At the ML-r²SCAN with HSE06 band edges level, Sn replacing Bi (SnBi) in orthorhombic KBi2CuS4 (space group Cmc21, #36) (remark: further charges may be stable) shows a (0/−1) thermodynamic transition level above the valence band edge of 0.62 eV.